formula  space group  functional  interband imaginary permittivity ε″ at 3 eV
Hf5NbSbMo4C8  Cmcm, orthorhombic  ML-r2SCAN meta-GGA  14.6
CrNi2ZnC  P4/m, tetragonal  ML-r2SCAN meta-GGA  10.9